Formula & Symmetry & Case & Functional & Site-exchange energy for two neighboring atoms [eV] \\
\hline
lanthanum monotelluride & Fm-3m & Te_La + La_Te antisite pair, charge: 0 & ML-r2SCAN+rVV10 & 7.74 \\